The following values are all machine-learning estimates of the named functional's results, rather than calculations or measurements. Some random noise has been added.

Estimated r2SCAN | an interstitial W atom at the plane of contact between amorphous In0.9P0.1O1.6 and Si(001) (remark: an idealized interface; a learned potential made the glass) | segregation energy per atom (most stable interface position minus a position inside the semiconductor) | -0.3 eV
For a system consisting of the W_i defect at the plane of contact between amorphous Ti0.8Si0.2O2 and SiGe(001) (remark: an idealized interface; a learned potential made the glass), the estimated r2SCAN dopant segregation energy (positive if the dopant prefers the semiconductor interior to every interface site) is -1.10 eV.
The estimated r2SCAN prediction for the energy of segregation (dopant at the optimal interface site minus dopant in the semiconductor) of one Te atom in place of a host Si atom at an interface site in the Y5Sn3/Si(001) stack (remark: an idealized interface) is -2.2 eV.
For the segregation energy (negative when the best interface site is more stable than a site inside the semiconductor) for N at an interstitial site at the interface of Si(001) with an overlayer of Nb3Ge (remark: an idealized interface), the estimated r2SCAN value is about -2.0 eV.
Turning to the Zn_i defect at an interface site in the amorphous Si0.7Ge0.3O2/Si(001) stack (remark: an idealized interface; a learned potential made the glass), the estimated r2SCAN best-site segregation energy amounts to about -2.9 eV.
With estimated r2SCAN, the segregation energy (dopant energy at the best interface site minus that inside the semiconductor) for substitutional S at the interface of amorphous Si0.9Ge0.1O2 on Si(001) (remark: an idealized interface; a learned potential made the glass) is -3.1 eV.
Estimated segregation energy per dopant atom for an interface between CaSi (CrB type) and Si(110) containing Zn at a site normally held by Si (remark: an idealized interface) (estimated r2SCAN): -1.8 eV.
For reference, the estimated r2SCAN segregation energy per atom (most stable interface position minus a position inside the semiconductor) for an interface between CuS2 and Si(110) containing a substitutional S atom (remark: an idealized interface) is -1.3 eV.
The estimated r2SCAN data give the bulk-to-interface segregation energy for an interstitial Mn atom at the Si(110) face beneath a layer of VGe2 (remark: an idealized interface) as -1.9 eV.
In this work, the segregation energy (dopant energy at the best interface site minus that inside the semiconductor) for the Cr_i defect at the boundary between Si(001) and a film of amorphous Hf2La2O7 (remark: an idealized interface; a learned potential made the glass) at the estimated r2SCAN level is 0.1 eV.
Note on interstitial H at the boundary between SiGe(001) and a film of amorphous Dy0.9Si0.1O1.55 (remark: an idealized interface; a learned potential made the glass): best-site segregation energy (interface minus semiconductor interior) with estimated r2SCAN is -2.5 eV.
The segregation energy (best interface site versus semiconductor bulk, negative values favour pile-up) that estimated r2SCAN assigns to the B-on-Ge substitution at the interface of Ge(001) with an overlayer of PdGe (remark: an idealized interface) is about -0.43 eV.
For reference, the estimated r2SCAN interface segregation energy for a substitutional In atom at the boundary between Ge(001) and a film of Y3Si5 (remark: an idealized interface) is -0.76 eV.
Evaluating the segregation energy (best interface site versus semiconductor bulk, negative values favour pile-up) for an extra Ru atom between lattice sites at the junction of Pd2Ge and Si(111) (remark: an idealized interface) with estimated r2SCAN gives -2.4 eV.
When O at an interstitial site in the interfacial region of Y/Si(111) (remark: an idealized interface) is treated with estimated r2SCAN, the minimum segregation energy (interface minus semiconductor interior, at the most favourable site) is -1.69 eV.
The predicted dopant segregation energy (positive if the dopant prefers the semiconductor interior to every interface site) for an interface between Ir2Si and SiGe(001) containing an interstitial N atom (remark: an idealized interface), using estimated r2SCAN, is -1.59 eV.
Q: What is the estimated r2SCAN interfacial dopant segregation energy for La (fcc) on Ge(110) with one As atom in place of a host Ge atom at the interface (remark: an idealized interface)? A: -1.5 eV.
For the best-site segregation energy (interface minus semiconductor interior) for the N_Si substitutional defect placed at the Yb3Si5-on-SiGe(001) interface (remark: an idealized interface), the estimated r2SCAN value is -3.7 eV.
